Machine-learning estimates, not calculations

ML-estimated HSE06 gives a Si atom occupying a C site paired with a vacancy on the Si site in 4H-SiC a complex binding energy with E_F at the valence band's top of 3.55 eV.
estimated HSE06 gives a single Cr interstitial as a nearest neighbour of substitutional Ti on the Hf site in HfO2 (Pca21) (remark: shallow levels aren't counted) a transition level below conduction band (-2/-3) of 0.61 eV.